BaCa₆Mg₂(110) surface in C2/m / ML-r2SCAN / workfunction 2.7 eV
CaIrGa4 in Cmcm, (110) surface / ML-r2SCAN / workfunction 3.6 eV